Estimated by a model fitted to DFT

[estimated HSE] wurtzite gallium(III) nitride, As_Ga–Ga_i complex: pairing energy (As_Ga⁺² + Ga_i⁺³ -> (As_Ga-Ga_i)⁺⁵, isolated defects minus complex) = -2.6 eV
[estimated HSE] cubic diamond (carbon), C_i–Fe_i complex: pairing energy (C_i⁰ + Fe_i⁺¹ -> (C_i-Fe_i)⁺¹, isolated defects minus complex) = 3.42 eV
[surrogate HSE] cubic gallium(III) arsenide, Fe_Ga–V_As complex: pairing energy (Fe_Ga⁻¹ + V_As⁻¹ -> (Fe_Ga-V_As)⁻², isolated defects minus complex) = 0.46 eV
[ML-HSE] HfZrO4 in Pc, La on Hf's site next to Sc on Hf's site, an ordered alloy: pairing energy (La_Hf⁰ + Sc_Hf⁰ -> (La_Hf-Sc_Hf)⁰, isolated defects minus complex) = 1.01 eV
[ML-predicted HSE] α-Al2O3 in R-3c, Be on Al's site next to Na on Al's site: pairing energy (Be_Al⁻¹ + Na_Al⁻¹ -> (Be_Al-Na_Al)⁻², isolated defects minus complex) = 0.45 eV
[ML-predicted HSE] bixbyite In2O3 in Ia-3, Cl on O's site next to a vacancy of In: pairing energy (Cl_O⁺¹ + V_In⁻¹ -> (Cl_O-V_In)⁰, isolated defects minus complex) = 1.78 eV
[ML-HSE] 4H-silicon carbide, Pt_C–N_i complex: pairing energy (Fermi energy at the conduction band edge, isolated defects minus complex) = 0.63 eV
[ML-HSE] monoclinic hafnia, Si_Hf–Li_i complex: pairing energy (neutral pair from neutral constituents, isolated defects minus complex) = 1.8 eV